Estimates only: a machine-learned model predicted what each named method would give, and no value below is a calculation or measurement. Some random noise has been added.

We consider a complex of an interstitial Au atom and B at a site normally held by In at nearest-neighbour separation in InP (F-43m), for which the surrogate HSE06 binding energy (energy released when two neutral defects form a neutral pair) is 1.0 eV.
In the surrogate HSE06 description of a complex of a vacancy left by a missing O atom and Ru at a site normally held by Sr at nearest-neighbour separation in SrTiO3, the binding energy (separated minus paired, all defects neutral) is 1.1 eV.
The neutral complex binding energy that surrogate HSE06 assigns to one Y atom in place of a host Ti atom and As on the O sublattice in adjacent positions in the tetragonal SrTiO3 lattice is 0.5 eV.
Note on the Ru_i defect and a single Li interstitial on neighbouring sites in zinc-blende ZnSe: neutral-pair binding energy with surrogate HSE06 is about 0.5 eV.
Going by surrogate HSE06, the binding energy (energy released when two neutral defects form a neutral pair) for an interstitial Cl atom and one Na atom in an interstitial position in adjacent positions in the litharge-type SnO lattice should be 0.70 eV.
Question: For one Si atom in place of a host N atom and Sr on the B sublattice in adjacent positions in the cubic BN lattice, what is the defect binding energy (pair and separate parts all uncharged, positive means bound) in surrogate HSE06? Answer: 2.60 eV.
Note on the nearest-neighbour configuration of one Re atom in place of a host Sn atom and a vacancy on the Sn sublattice in litharge-type SnO: binding energy (neutral pair relative to its separate neutral parts, positive if bound) with surrogate HSE06 is 0.66 eV.
